Calculated results with some random noise added

| Formula | Space group | System | Theory | Remark | Result |
|---|---|---|---|---|---|
| BN | F-43m | Si on B's site next to a vacancy of N | approximate HSE06 | v_N can rearrange into a lower defect | pairing energy (neutral pair from neutral constituents, isolated defects minus complex) 5.69 eV |
| cubic Sc2O3 | Ia-3 | Al on Sc's site next to Al on Sc's site | approximate HSE06 | - | transition level ε(+/0) measured from the VBM 1.06 eV |
| β-gallium(III) oxide | C2/m | Ti diffusing interstitially, +2 charge state | approximate r²SCAN | In r2SCAN a form with the displaced host atom further from the guest, or the host further rearranged, lies up to 0.2 eV below the lowest compact form; In r2SCAN, at the highest saddle, a mostly filled level lies 0.21 eV above the host's conduction edge, so with that method's gap the defect may not hold this charge there; The program warned of excitonic_instability at the lowest form or on the highest hop, so an electronic state may not be the lowest; At the highest saddle the closed shell isn't the lowest electronic state | barrier to migration in the [0 0 1] direction 0.98 eV |
| monoclinic zirconium dioxide | P21/c | Ta(Zr)–Cl(O) pair | approximate HSE06 | - | transition level ε(2+/+) measured from the VBM 3.82 eV |
| α-quartz silicon dioxide | P3221 | H diffusing interstitially, +1 charge state | approximate HSE06 | - | barrier to migration in the [0 0 1] direction 0.36 eV |
| zinc-blende ZnS | - | V(S)–Na(Zn) pair | approximate HSE06 | - | pairing energy (Na(Zn)^{-} + V(S)^{0} -> (Na(Zn)-V(S))^{-}, isolated defects minus complex) 0.99 eV |
| anatase titania | - | V(Ti)–F(O) pair | approximate HSE06 | the host may rearrange around F_O–v_Ti(+2); the host may rearrange around F_O–v_Ti(+1) | transition level ε(2+/+) measured down from the CBM 2.88 eV |
| ZrSiO4 | I41/amd | F on O's site next to a vacancy of Si | approximate HSE06 | F_O–v_Si(+1) can rearrange into a lower defect; the host may rearrange around F_O–v_Si(+1); F_O–v_Si can rearrange into a lower defect; v_Si(0) can rearrange into a lower defect; the host may rearrange around v_Si(0); v_Si can rearrange into a lower defect | pairing energy (Fermi level at the valence band maximum, isolated defects minus complex) 1.98 eV |
| 4H-silicon carbide | P63mc | vacancy-mediated B diffusion on the Si sublattice, -2 charge state, unpaired electrons: 3 | approximate r²SCAN | - | migration barrier in the (0 0 1) plane 3.53 eV |
| baddeleyite-type hafnia | - | Sc(Hf)–La(Hf) pair | approximate HSE06 | the host may rearrange around La_Hf–Sc_Hf(+1); a lower state of La_Hf–Sc_Hf(+1) may be missing; the host may rearrange around La_Hf(+1) | pairing energy (La(Hf)^{+} + Sc(Hf)^{0} -> (La(Hf)-Sc(Hf))^{+}, isolated defects minus complex) 1.18 eV |
| HfSiO4 | I41/amd | Si on Hf's site next to Ti on Hf's site | approximate HSE06 | - | transition level ε(0/-) measured from the VBM 3.93 eV |
| α-aluminum oxide | R-3c | Mg(Al)–Mg(Al) pair | approximate HSE06 | - | pairing energy (Mg(Al)^{0} + Mg(Al)^{+} -> (Mg(Al)-Mg(Al))^{+}, isolated defects minus complex) 0.65 eV |
| wurtzite gallium(III) nitride | P63mc | Zn(Ga)–Fe(Ga) pair | approximate HSE06 | - | pairing energy (Fermi level at the conduction band minimum, isolated defects minus complex) -0.18 eV |
| zinc-blende gallium(III) arsenide | - | Zn(Ga)–Cu(Ga) pair | approximate HSE06 | - | pairing energy (Fermi level at the conduction band minimum, isolated defects minus complex) -0.54 eV |
| hexagonal lanthana | P-3m1 | vacancy-mediated N diffusion on the O sublattice, -1 charge state | approximate r²SCAN | At the highest saddle the closed shell isn't the lowest electronic state | migration barrier in the (0 0 1) plane 1.52 eV |
| bulk 2H-molybdenum disulphide | P63/mmc | Br diffusing interstitially, +1 charge state | approximate HSE06 | The test that the top is a first-order saddle didn't settle | migration barrier in the (0 0 1) plane 0.14 eV |
| beta-silicon nitride | - | Mg(Si)–Mg(Si) pair | approximate HSE06 | - | pairing energy (Mg(Si)^{-} + Mg(Si)^{-} -> (Mg(Si)-Mg(Si))^{2-}, isolated defects minus complex) 0.22 eV |
| diamond cubic silicon | Fd-3m | Zn(Si)–Sb(Si) pair | approximate HSE06 | - | pairing energy (neutral pair from neutral constituents, isolated defects minus complex) 1.88 eV |
| WS2 | P63/mmc | K migration by the interstitial mechanism, bulk 2H, charge +1 | approximate r²SCAN | r2SCAN's barrier changed by -0.36 eV from the smaller supercell to the larger, so it may not be converged in the cell's size | migration barrier in the (0 0 1) plane 1.18 eV |
| bixbyite yttria | - | N(O)–N(O) pair | approximate HSE06 | - | transition level ε(3+/2+) measured from the VBM 1.35 eV |
| zinc-blende gallium(III) phosphide | F-43m | V(P)–V(Ga) pair | approximate HSE06 | v_Ga can rearrange into a lower defect; v_P can rearrange into a lower defect | pairing energy (neutral pair from neutral constituents, isolated defects minus complex) 3.18 eV |
| quartz-type germania | - | P(Ge)–F(O) pair | approximate HSE06 | - | pairing energy (Fermi level at the host's own trapped hole's level, isolated defects minus complex) -0.71 eV |
| zinc-blende InP | F-43m | Si on In's site next to a vacancy of In | approximate HSE06 | Si_In–v_In can rearrange into a lower defect; v_In can rearrange into a lower defect | pairing energy (Si(In)^{+} + V(In)^{-} -> (Si(In)-V(In))^{0}, isolated defects minus complex) 0.71 eV |
| MgO | Fm-3m | Li on Mg's site next to N on O's site | approximate HSE06 | - | transition level ε(3+/0) measured from the VBM 0.96 eV |